Estimated by a model fitted to DFT

ZrTe(11-20) on top of NbP(103)
functional: estimated r2SCAN+rVV10
work of separation: 1.9 J/m²

cubic GeTe(110) on top of LiAlGe(110)
functional: estimated r2SCAN+rVV10
work of separation: 1 J/m²

trigonal GeO2(10-11) on top of Te(10-10)
functional: estimated r2SCAN+rVV10
work of separation: 0.7 J/m²

CuAu(101)/LaScO3(001) (orthorhombic perovskite type) interface
functional: estimated r2SCAN+rVV10
remark: this method failed a lab check: a work of adhesion's change between two substrates
work of separation: 1.1 J/m²

YSi(111) on top of PrScO3(100)
functional: estimated r2SCAN+rVV10
remark: this method failed a lab check: work of separation
work of separation: 1.4 J/m²

TbHg(111) on top of NdAlO3(10-11)
functional: estimated r2SCAN+rVV10
remark: this method failed a lab check: work of separation
work of separation: 1.8 J/m²

Hf3AlN(001) on top of cubic TaN(100)
functional: estimated r2SCAN+rVV10
work of separation: 3 J/m²

WC(11-20) on top of monoclinic MoO2(010)
functional: estimated r2SCAN+rVV10
work of separation: 2.5 J/m²